Machine-learning estimates, not calculations

Compound, Method, Remark, Result
Fm-3m TiC(100) on P-3m1 CaO2H2(0001), ML-predicted r²SCAN+rVV10, this method failed a lab check: work of separation, work of separation per unit area 0.58 J/m^2
CaO₂H₂ (0001) deposited on SrS₂ (001), ML-predicted r²SCAN+rVV10, -, work of separation per unit area 0.23 J/m^2
Ni (001) on top of orthorhombic perovskite-structured YAlO₃ (001), ML-predicted r²SCAN+rVV10, this method failed a lab check: a work of adhesion's change between two substrates, interface separation energy 1.76 J/m^2
P42/mnm MoO2(101) on I4/m Ti5Te4(100), ML-predicted r²SCAN+rVV10, -, work of separation per unit area 1.43 J/m^2
F-43m NbFeSb(110) on R-3m KBiS2(10-14), ML-predicted r²SCAN+rVV10, -, work of separation per unit area 1.3 J/m^2
TmIn₃ (111) deposited on Tm (0001), ML-predicted r²SCAN+rVV10, -, work of separation per unit area 2.47 J/m^2
R-3m RbHoO2(10-14) on Fm-3m ZrO2(110), ML-predicted r²SCAN+rVV10, -, work of separation per unit area 1.65 J/m^2
Zr₃O (0001) deposited on Bi₄Se₃ (0001), ML-predicted r²SCAN+rVV10, -, work of separation per unit area 2.94 J/m^2
YGe₃ (010) deposited on YAg (100), ML-predicted r²SCAN+rVV10, -, work of separation per unit area 2.92 J/m^2
NbRu (110) deposited on W₅Si₃ (101), ML-predicted r²SCAN+rVV10, -, work of separation per unit area 4.67 J/m^2
I4/m Ti5Se4(110) on P63mc CdSe(10-10), ML-predicted r²SCAN+rVV10, this method failed a lab check: work of separation, work of separation per unit area 0.57 J/m^2
Ca₄P₂O (001) deposited on ZrCoBi (100), ML-predicted r²SCAN+rVV10, -, work of separation per unit area 1.73 J/m^2